crystal; space group; theory; result
Cu2O(SO4) (copper(II) oxysulfate); P4_32_12; ML-HSE06, on the structure from r2SCAN+U; high-frequency relative permittivity 3.3
NaLiSb2Mo2SeO15; P1; ML-r²SCAN; electronic contribution to the dielectric constant from r2SCAN 4.1
Cu3MoO6; Pa-3; ML-HSE06; high-frequency relative permittivity 5.0
K3Cu2O4; Cmcm; ML-r²SCAN; high-frequency relative permittivity 4.0
Li4Ni3Co(PO4)4; Pm; ML-HSE06, on the structure from r2SCAN+U; high-frequency relative permittivity 2.9
CaSiTeO6; P-31c; ML-r2SCAN and HSE06; high-frequency relative permittivity 3.1
Cr(BF4)F2; C2/m; ML-r2SCAN+U and HSE06; high-frequency relative permittivity 2.2
NbMoO4; Cmmm; ML-r2SCAN+U and HSE06; high-frequency relative permittivity 6.4
CdIBr; Pnma; ML-r2SCAN and r2SCAN+rVV10; high-frequency relative permittivity 4.4
Al6In9Ga5N20; P1; ML-r²SCAN; high-frequency relative permittivity 5.9
Zn9Ga4Te11; Cm; ML-r²SCAN; high-frequency relative permittivity 10
Li7La3Cu3O3F19; Cc; ML-HSE06; high-frequency relative permittivity 2.8
Sm2O2(CN2); C2; ML-HSE06; high-frequency relative permittivity 3.8
ZnAlAsO; R3m; ML-HSE06; high-frequency relative permittivity 6.2
Cs6TiTlVW6O26; P-1; ML-r²SCAN; high-frequency relative permittivity 3.0
Cs2Ga6SiF24; P1; ML-r²SCAN; high-frequency relative permittivity 2.1
Rb3K(BF4)4; Pm; ML-r²SCAN; high-frequency relative permittivity 1.9
MgScAlTe4; I-4; ML-r²SCAN; electronic contribution to the dielectric constant from r2SCAN 6.3
Ce16Si8Se9S3O28; Cc; ML-r²SCAN; electronic contribution to the dielectric constant from r2SCAN 5.1
BaLa2ZnTe4S; I4/mcm; ML-r²SCAN; electronic contribution to the dielectric constant from r2SCAN 8
K5AgO2Se; P4/mmm; ML-r2SCANh; high-frequency relative permittivity 2.9
BaCuMgF7; P2_1/c; ML-r2SCAN and HSE06; high-frequency relative permittivity 2.6
V10Si2MoO30; C2/c; ML-r2SCAN+U and HSE06; high-frequency relative permittivity 4.3
Sr2Ce4Mn3Ge6O24; P1; ML-HSE06; high-frequency relative permittivity 4.1
CaPbS2; P-1; ML-r2SCAN and r2SCAN+rVV10; high-frequency relative permittivity 7.4
Na3PO4 (sodium orthophosphate); P-42_1c; ML-r²SCAN; electronic contribution to the dielectric constant from r2SCAN 2.3
Ca6TiMo2W6O27; P-1; ML-r2SCAN+U and PBEsol+U; high-frequency relative permittivity 5.8
CaZnIn4Ge2N8; P1; ML-r2SCANh; high-frequency relative permittivity 5.9
Th3P4-type Th3Sb4; -; ML-r²SCAN; high-frequency relative permittivity 26
MgGa6Al5Th3O24; Cm; ML-r2SCANh; high-frequency relative permittivity 3.7
LiTcO4; I41/a; ML-HSE06; high-frequency relative permittivity 3.3
Sr7ZnPt2S12; P1; ML-r²SCAN; high-frequency relative permittivity 5.9